However they are worded, all statements below give machine-learned estimates of the named method's results, not calculations or measurements. Some random noise has been added.

The ML-estimated DFT-HSE06 result for the binding energy (energy released when two neutral defects form a neutral pair) of an adsorbed Ru atom next to Si at a site normally held by S in 1L WS₂ is 3.04 eV.
The ML-estimated DFT-HSE06 result for the binding energy (neutral pair from neutral constituents, positive = bound) of P on Si's site next to Sr on Si's site in diamond cubic Si (Fd-3m) is 1.9 eV.
If ML-estimated DFT-HSE06 is used for the Ba(Si)–As(Si) center in zincblende Si₀.₅Ge₀.₅ (atomically ordered alloy), the resulting E_bind (neutral defects, positive means attraction) is about 1.3 eV.
We report the ML-estimated DFT-r2SCAN interfacial dopant segregation energy for an interface between Fe₃Si and SiGe (110) containing a single In atom replacing Si (remark: an idealized interface) as -1.09 eV.
We consider the Bi-on-Si substitution at the interface of TiPt₃ on Si (111) (remark: an idealized interface), for which the ML-estimated DFT-r2SCAN segregation energy per dopant atom is -1.6 eV.
With ML-estimated DFT-HSE06, the pairing energy (positive = bound) for neutral defects for the Co_Ge–Ru_i center in α-quartz germanium(IV) oxide is about 5.2 eV.
According to ML-estimated DFT-r2SCAN, the energy of segregation (dopant at the optimal interface site minus dopant in the semiconductor) for P on a host lattice site at the Si (001) face beneath a layer of NiGe (MnP type) (remark: an idealized interface) equals about -0.7 eV.
For a nearest-neighbor Bi_C–Ru_i pair in C (Fd-3m), we find the ML-estimated DFT-HSE06 Eb (neutral defects, positive if bound) to be about 0.6 eV.
For the Pt (111)/AlF₃ (011̄2) interface after the addition of S at an areal density of 2.8 nm^-2 (remark: this method failed a lab check: a work of adhesion's change between two substrates), the ML-estimated r2SCAN+rVV10 relaxed work of separation (cost per unit area of detaching the film, with the impurity on the more favourable face) is 0.3 J/m^2.
For the binding energy (positive if they attract) (between neutral defects) for Ti incorporated on the Ga sublattice neighboring a vanadium interstitial defect in monoclinic Ga2O3, the ML-estimated DFT-HSE06 value is 0.5 eV.
The relaxed film-substrate work of separation for the Ta (110)/YTaO₄ (010) interface with an amount of F equivalent to 0.57 ML (remark: this method failed a lab check: a work of adhesion's change between two substrates), according to ML-estimated r2SCAN+rVV10, is 1.3 J/m^2.
Using ML-estimated r2SCAN+rVV10, we find that the relaxed separation work for Co (0001)/ZrSiO₄ (100) with 12.6 atoms of B per square nanometre between film and substrate (remark: this method failed a lab check: a work of adhesion's change between two substrates) is about 1.4 J/m^2.
In ML-estimated DFT-HSE06, the binding energy Eb for neutral defects (positive = bound) associated with interstitial B next to interstitial Cl in wurtzite AlN (P63mc) is 4.4 eV.
The ML-estimated DFT-r2SCAN result for the relaxed work of adhesion of Tl (0001) in contact with TiC (001) across an interface containing a sheet density of 1.3e15 C atoms per cm² (remark: not checked against measurements) is 1.3 J/m^2.
Note on Be (0001) on KBr (110) with Cl at a coverage of 1/2 ML trapped beneath the film (remark: this method failed a lab check: a work of adhesion's change between two substrates): work of separation after relaxation with ML-estimated r2SCAN+rVV10 is 0.1 J/m^2.
Result for one Ag atom in an interstitial position at the interface that Si₃Ge (001) forms with a-Ga₂O₃ (remark: an idealized interface; a learned potential made the glass), ML-estimated DFT-r2SCAN level, dopant segregation energy (positive if the dopant prefers the semiconductor interior to every interface site): -1.7 eV.
